orthorhombic PdSe₂ (001) grown on orthorhombic RuP₂ (101)
functional: ML-r2SCAN+rVV10
remark: this method failed a lab check
work of separation per unit area: 1.15 J/m^2